Crystal	Theory	Electron barrier [eV]
Pb (001) on a ZnO (11−20) substrate	ML-r2SCAN+rVV10 with HSE06 band edges	-0.06
Pb (001) on a diamond-type C (111) substrate	ML-r2SCAN+rVV10 with HSE06 band edges	3.78
Rh (001) on a TeO<sub>2</sub> (101) substrate	ML-r2SCAN+rVV10 with HSE06 band edges	2.00
NiAl(110) on CaWO4(001) (scheelite structure)	ML-r2SCAN+rVV10 with HSE06 band edges	1.07
Nb (110) on a MgTiO<sub>3</sub> (10−14) substrate	ML-r2SCAN+rVV10 with HSE06 band edges	0.82
Ru (0001) on a LaGaO<sub>3</sub> (120) substrate	ML-r2SCAN+rVV10 with HSE06 band edges	2.49
Ni (001) on a zinc blende-type SiC (110) substrate	ML-r2SCAN+rVV10 with HSE06 band edges	0.72
Ag (111) on a MgTiO<sub>3</sub> (0001) substrate	ML-r2SCAN+rVV10 with HSE06 band edges	2.42
Pb (001) on an anatase-type TiO<sub>2</sub> (101) substrate	ML-r2SCAN+rVV10 with HSE06 band edges	0.18
Pt(001) on Bi2O3(010) (bismite structure)	ML-r2SCAN+rVV10 with HSE06 band edges	1.69
In (101) on a MgGa<sub>2</sub>O<sub>4</sub> (001) substrate	ML-r2SCAN+rVV10 with HSE06 band edges	1.15
Ga (010) on a LaOBr (001) substrate	ML-r2SCAN+rVV10 with HSE06 band edges	1.90
TiAl(101) on Si-ended La2SiO5(010) (X1 oxyorthosilicate structure)	ML-r2SCAN+rVV10 with HSE06 band edges	1.58
NiAl (110) on a BaO (001) substrate	ML-r2SCAN+rVV10 with HSE06 band edges	0.83
Ir (001) on a LiCl (001) substrate	ML-r2SCAN+rVV10 with HSE06 band edges	4.24
NiAl(110) on Nb2O5(111) (B-type pentoxide structure)	ML-r2SCAN+rVV10 with HSE06 band edges	0.39
Ir (001) on a KCl (001) substrate	ML-r2SCAN+rVV10 with HSE06 band edges	3.19
Ta (110) on a ZnO (10−10) substrate	ML-r2SCAN+rVV10 with HSE06 band edges	-0.27
Ni (111) on a Ta<sub>2</sub>O<sub>5</sub> (110) substrate	ML-r2SCAN+rVV10 with HSE06 band edges	1.87
Os (0001) on an YF<sub>3</sub> (010) substrate	ML-r2SCAN+rVV10 with HSE06 band edges	4.05
Cd(0001) on KTaO3(110) (cubic perovskite structure)	ML-r2SCAN+rVV10 with HSE06 band edges	-0.53
Ag (001) on a CaCO<sub>3</sub> (10−14) substrate	ML-r2SCAN+rVV10 with HSE06 band edges	3.50
Cu(111) on SrO(110) (rock salt structure)	ML-r2SCAN+rVV10 with HSE06 band edges	1.86
In(101) on LaInO3(010) (orthorhombic perovskite structure)	ML-r2SCAN+rVV10 with HSE06 band edges	1.53